GaCrO$_3$ (R32, #155) / ML-r2SCAN+U / predicted band gap: 3.30 eV